| compound | symmetry | theory | remark | result |
|---|---|---|---|---|
| Os<sub>3</sub>Ni on an a-HfSiO<sub>4</sub> substrate, with 2 O/nm² at the interface | - | ML-r²SCAN | a learned potential made the glass | unrelaxed work of separation 1.07 J/m² |
| 52.9Al<sub>2</sub>O<sub>3</sub>–43.1Bi<sub>2</sub>O<sub>3</sub>–3.9MgO glass (mol%) | - | ML-r2SCAN+rVV10 | a learned potential made the glass | formation energy -2.36 eV/atom |
| orthorhombic RuGe<sub>3</sub> | #71 | ML-r²SCAN | - | resistivity at 300 K 49 μΩ cm |
| trigonal ScAl<sub>3</sub>Te<sub>6</sub>(21-31) surface | #163 | ML-r2SCAN+rVV10 | - | surface energy 0.37 J/m² |
| rhombohedral Y<sub>6</sub>Ga<sub>6</sub>MoRu<sub>3</sub> | #166 | ML-r²SCAN | - | plasma frequency 2.44 eV |
| Ga(010) coating on quartz-structured GeO<sub>2</sub>(0001) | - | ML-r2SCAN+rVV10 with HSE06 band edges | - | electron barrier 0.55 eV |
| amorphous SiO2/HfO2 with an oxide layer of 50% Th and 50% Zr | - | ML-r²SCAN | a learned potential made the glass; this method failed a lab check; the HfO2 is largely crystalline | threshold shift -0.260 V |
| 69.3ZrO<sub>2</sub>–30.7P<sub>2</sub>O<sub>5</sub> glass (mol%) | - | ML-r²SCAN | a learned potential made the glass | static dielectric constant 11.3 |